Machine-learning estimates, not calculations

formula  symmetry  system  method  remark  result
β-Ga2O3  -  C_Ga-Sc_Ga complex  ML-predicted HSE06  shallow levels aren't counted  transition level below conduction band (+2/+1) 3.68 eV
HfO2  Pca21  complex of an Al_Hf substitution and cadmium substituting for hafnium  ML-HSE06  shallow levels aren't counted  +1/0 level relative to the VBM 0.57 eV